{"compound": "BaFe2Sb2", "space_group": "I4/mmm", "system": "neutral Sb vacancy, Sb-rich", "method": "ML-r²SCAN", "formation energy [eV]": 2.80}
{"compound": "Y4TlInSe2", "space_group": "P-6m2", "system": "neutral Vac_Tl defect, Tl-rich", "method": "ML-r²SCAN", "formation energy [eV]": 1.83}
{"compound": "La2Cu2RuHg2", "space_group": "P-6m2", "system": "neutral Vac_La defect, La-rich", "method": "ML-r²SCAN", "formation energy [eV]": 3.30}
{"compound": "Na3CrN3", "space_group": "Cmc2_1", "system": "neutral Vac_Na defect, Na-rich", "method": "ML-r²SCAN", "formation energy [eV]": 1.96}
{"compound": "TlCuMgBiSe4", "space_group": "I-4", "system": "neutral Vac_Tl defect, Tl-rich", "method": "ML-r²SCAN", "formation energy [eV]": 1.20}
{"compound": "MnRuBaCu", "space_group": "F-43m", "system": "neutral Vac_Mn defect, Mn-rich", "method": "ML-r²SCAN", "formation energy [eV]": 0.85}
{"compound": "RbNaNdNbO5", "space_group": "P4/nmm", "system": "neutral Vac_O defect, O-rich", "method": "ML-r²SCAN", "formation energy [eV]": 5.96}
{"compound": "N34H18S20Sr5", "space_group": "P-1", "system": "neutral Vac_H defect, H-rich", "method": "ML-r2SCAN+rVV10", "formation energy [eV]": 1.19}
{"compound": "Ge4Sr2O", "space_group": "I4_1/amd", "system": "neutral Vac_O defect, O-rich", "method": "ML-r²SCAN", "formation energy [eV]": 5.09}
{"compound": "RbLa3ScSbO9", "space_group": "P2_1/c", "system": "neutral Vac_O defect, O-rich", "method": "ML-r²SCAN", "formation energy [eV]": 4.16}
{"compound": "TiTaWRh", "space_group": "P4mm", "system": "neutral W vacancy, W-rich", "method": "ML-r²SCAN", "formation energy [eV]": 2.82}
{"compound": "BeCu2GeTe8S12", "space_group": "I4mm", "system": "neutral Vac_S defect, S-rich", "method": "ML-r²SCAN", "formation energy [eV]": 0.66}